According to ML-DFT-r2SCAN, a-P-Zn-O (cation ratio P:Zn = 96:4) (remark: a learned potential made the glass) has a DC dielectric constant of 5.4. According to ML-DFT-r2SCAN, a-(Si₀.₉₁Te₀.₀₉)O₂ (remark: a learned potential made the glass) has a DC dielectric constant of 4.3. According to ML-DFT-r2SCAN, a-Si-Nb-Ti-P-O (cation ratio Si:Nb:Ti:P = 51:27:14:8) (remark: a learned potential made the glass) has a DC dielectric constant of 8. According to ML-DFT-r2SCAN, a-Al-Ta-Bi-O (cation ratio Al:Ta:Bi = 62:25:13) (remark: a learned potential made the glass) has a DC dielectric constant of 13.